1. KCuS2 [P4/mbm]: ML-r²SCAN and r²SCAN+rVV10 electronic permittivity 5.9
2. YAgSe2 [P2_12_12_1]: ML-r²SCAN electronic permittivity 7.7
3. Cu6Sn2SiS9 [C2]: ML-r²SCANh electronic permittivity 8
4. NdMg3AlTi3O12 [R-3]: ML-HSE06 electronic permittivity 4.4
5. NpTaIn3GaF13 [Pna2_1]: ML-HSE06 electronic permittivity 3.0
6. Ca4TiSi4O14·5H2O [P1]: ML-r²SCAN and r²SCAN+rVV10 electronic permittivity 2.8
7. Sc3BeInS7 [P6_3]: ML-r²SCAN electronic permittivity 7.1
8. MnFe2S4 [P2_1/c]: ML-HSE06 electronic permittivity 6.7
9. FeSeO3 [R-3]: ML-HSE06, on the structure from r²SCAN+U electronic permittivity 3.7
10. LaVS4 [C2/m]: ML-HSE06 electronic permittivity 5.8
11. Sr2InSbS5 [Pnma]: ML-r²SCAN electronic permittivity by r2SCAN 6.4
12. RbMg(SiO3)F [P-62m]: ML-HSE06 electronic permittivity 2.3
13. Sr3VN3 [I4_122]: ML-HSE06 electronic permittivity 6.6
14. K2PbF4 [P2_1/c]: ML-r²SCAN electronic permittivity by r2SCAN 2.4
15. Cu2MgSiSeS3 [P1]: ML-r²SCAN electronic permittivity by r2SCAN 6.3
16. NaAcS2 [I4_1/amd]: ML-r²SCAN electronic permittivity by r2SCAN 4.5
17. K4YSc3Sn2O12 [C2/m]: ML-HSE06 electronic permittivity 3.3
18. cubic AlF3: ML-HSE06 electronic permittivity 1.9
19. LiGe(NH2)3 [P21/c]: ML-r²SCAN and r²SCAN+rVV10 electronic permittivity 2.9
20. SrScF5 [Immm]: ML-HSE06 electronic permittivity 2.0
21. K3LiSnO2F4 [Aea2]: ML-r²SCAN electronic permittivity by r2SCAN 2.3
22. CaZn2S3 [Cc]: ML-r²SCAN electronic permittivity by r2SCAN 4.8
23. BaV2O6 [C2]: ML-HSE06 electronic permittivity 3.4
24. SnFe7Se8 [R3m]: ML-r²SCAN electronic permittivity 11